Surrogate-model predictions for materials that may not exist

When Gd6Zn6Cr2Ni2O21 in C2221 (at a temperature of 300 K) is calculated with ML-r2SCAN+U, the isotope-pure lattice thermal conductivity (LTC) is 3.6 W m⁻¹ K⁻¹. When CsMn(HSO4)(SO4)·2H2O in P1 (at a temperature of 300 K) is calculated with ML-r2SCAN+U+rVV10, the isotope-pure lattice thermal conductivity (LTC) is 1.04 W m⁻¹ K⁻¹. When SrY2PtO5 in P4/mbm (at 300 K) is calculated with ML-r2SCAN, the isotope-pure lattice thermal conductivity (LTC) is 2.69 W m⁻¹ K⁻¹. When SrCaSn in P4/nmm (at a temperature of 300 K) is calculated with ML-r2SCAN, the isotope-pure lattice thermal conductivity (LTC) is 2.30 W m⁻¹ K⁻¹.